{"formula": "Fe₁₅O₂₄Ti₄", "sg": "#164", "xc": "ML-r²SCAN+U", "in-plane (ab) electron effective mass [m_e]": 7.3}
{"formula": "Sr5Dy2V4O18", "sg": "P3", "xc": "ML-DFT-r2SCAN", "in-plane (ab) electron effective mass [m_e]": 6.9}
{"formula": "NaO₁₂Pu₃Rb₂", "sg": "#166", "xc": "ML-DFT-r2SCAN", "in-plane (ab) electron effective mass [m_e]": 1.94}
{"formula": "Br₅INbTl₂", "sg": "#107", "xc": "ML-r²SCAN+rVV10", "in-plane (ab) electron effective mass [m_e]": 1.85}
{"formula": "Cs6Ce3Si3Sn11Au2", "sg": "P63mc", "xc": "ML-DFT-r2SCAN", "in-plane (ab) electron effective mass [m_e]": 1.81}
{"formula": "BiFS₂Sr", "sg": "#129", "xc": "ML-r²SCAN+rVV10", "in-plane (ab) electron effective mass [m_e]": 0.124}
{"formula": "Cl₄K₂Pt", "sg": "#123", "xc": "ML-r²SCAN+rVV10", "in-plane (ab) electron effective mass [m_e]": 0.77}
{"formula": "As₆BiSe₁₂Tl₃", "sg": "#147", "xc": "ML-r²SCAN+rVV10", "in-plane (ab) electron effective mass [m_e]": 0.44}
{"formula": "MnO₉Pu₂Ra₃", "sg": "#164", "xc": "ML-r²SCAN+U", "in-plane (ab) electron effective mass [m_e]": 14.2}
{"formula": "CaFFrO₃Si", "sg": "#187", "xc": "ML-DFT-r2SCAN", "in-plane (ab) electron effective mass [m_e]": 0.43}
{"formula": "Rb2CdTeS", "sg": "P3m1", "xc": "ML-r²SCAN+rVV10", "in-plane (ab) electron effective mass [m_e]": 0.222}
{"formula": "In₂O₆ScV", "sg": "#146", "xc": "ML-r²SCAN+U", "in-plane (ab) electron effective mass [m_e]": 0.50}
{"formula": "CaCl₆KY", "sg": "#163", "xc": "ML-r²SCAN+rVV10", "in-plane (ab) electron effective mass [m_e]": 6.3}
{"formula": "Cl₁₂Hf₂InNaSn", "sg": "#163", "xc": "ML-r²SCAN+rVV10", "in-plane (ab) electron effective mass [m_e]": 6.3}
{"formula": "AsBr₅K₂", "sg": "#107", "xc": "ML-r²SCAN+rVV10", "in-plane (ab) electron effective mass [m_e]": 0.53}
{"formula": "Cs2LaBr4", "sg": "P4/mmm", "xc": "ML-r²SCAN+U+rVV10", "in-plane (ab) electron effective mass [m_e]": 2.03}
{"formula": "O₁₃P₂Rb₂Ta₂Zr", "sg": "#147", "xc": "ML-DFT-r2SCAN", "in-plane (ab) electron effective mass [m_e]": 1.39}
{"formula": "LiO₈Se₃Y", "sg": "#156", "xc": "ML-r²SCAN+U", "in-plane (ab) electron effective mass [m_e]": 1.76}
{"formula": "F₁₀GaNa₂O₂Y₃", "sg": "#119", "xc": "ML-DFT-r2SCAN", "in-plane (ab) electron effective mass [m_e]": 0.59}
{"formula": "Cl₆MnSbTl", "sg": "#149", "xc": "ML-r²SCAN+U", "in-plane (ab) electron effective mass [m_e]": 1.40}
{"formula": "Li2CaSnF8", "sg": "I-4", "xc": "ML-DFT-r2SCAN", "in-plane (ab) electron effective mass [m_e]": 0.89}
{"formula": "CuO₄Ta", "sg": "#109", "xc": "ML-r²SCAN+U", "in-plane (ab) electron effective mass [m_e]": 3.3}
{"formula": "BaAg2MnV2O8", "sg": "P-3", "xc": "ML-r²SCAN+U", "in-plane (ab) electron effective mass [m_e]": 3.2}
{"formula": "GePr₂Se₇Zn₂", "sg": "#113", "xc": "ML-DFT-r2SCAN", "in-plane (ab) electron effective mass [m_e]": 0.41}